Calculated results with some random noise added

m-HfO2, Si-on-Hf substitution directly beside substitutional Nb on the Hf site / approximate HSE06 / thermodynamic charge transition level (-2/-3) from the valence band: 5.04 eV
Hf0.5Zr0.5O2 in hafnia's polar orthorhombic form, with Hf and Zr in alternate (001) planes, single La atom replacing Hf directly beside the La-on-Hf substitution / approximate HSE06 (remark: the host may rearrange around La_Hf–La_Hf(0); La_Hf–La_Hf(-2) can rearrange into a lower defect; La_Hf–La_Hf can rearrange into a lower defect) / transition level above valence band (0/-2): 1.6 eV